Estimates from a network trained on simulations for possibly hypothetical materials:

[ML-HSE] AgBaP3O9 in P212121, orthorhombic, Ba interstitial (Ba_i) (remark: further charges may be stable): (+/0) level relative to the valence band maximum = 3.63 eV
[ML-DD-RSH-CAM] Co2Sn3Te3 in P21/c, Br on Te's site (remark: further charges may be stable): (+/0) level relative to the valence band maximum = 0.59 eV
[ML-DD-RSH-CAM] Ga2SrSi2O8 feldspar, La incorporated on the Sr sublattice (La_Sr) (remark: further charges may be stable): (+/0) level relative to the valence band maximum = 7.36 eV
[ML-r²SCAN with HSE06 band edges] Li4GeO4 in P-1, triclinic, O interstitial (O_i) (remark: further charges may be stable): (+/0) level relative to the valence band maximum = 1.13 eV
[ML-HSE] K2Cu2ZrTe4 in C222, I on Te's site (remark: further charges may be stable): (+/0) level relative to the valence band maximum = 1.40 eV
[ML-r²SCAN with HSE06 band edges] Zn2SeS in P-4m2, tetragonal, Al incorporated on the Zn sublattice (Al_Zn) (remark: further charges may be stable): (+/0) level relative to the valence band maximum = 2.72 eV
[ML-r²SCAN] BN in P63/mmc, hexagonal, Po incorporated on the N sublattice (Po_N) (remark: further charges may be stable): (+/0) level relative to the valence band maximum = 2.57 eV
[ML-HSE] RaTiF6 in R-3m, interstitial F (remark: further charges may be stable): (+/0) level relative to the valence band maximum = 1.27 eV